Task: estimate the ML-r2SCAN+rVV10 with HSE06 band edges result for a film of CuPd(110) on LiTaO3(11−20).
Answer: electron barrier 1.7 eV

Q: What does ML-DFT (r2SCAN) give for crystalline RuTi/a-ZrO2 (remark: a learned potential made the glass)?
A: The unrelaxed work of separation is 4.0 J/m².

Task: estimate the ML-r2SCAN+rVV10 result for the (013) surface of LuTeBr in Pmmn.
Answer: surface energy 0.4 J/m²

Task: estimate the ML-r2SCAN+rVV10 result for a film of CuAu(101) on AlPO4(10−12) (remark: this method failed a lab check).
Answer: work of separation 0.5 J/m²